Formula & Functional & Remark & Formation energy relative to the pure elements [eV atom⁻¹] \\
\hline
a-Fe43B34W23 & ML-r²SCAN & a learned potential made the glass & 0.05 \\
non-crystalline TeO2-HfO2-GeO2-Bi2O3 (molar ratio 54.1:36.7:7.1:2) & ML-r2SCAN+rVV10 & a learned potential made the glass & -2.09 \\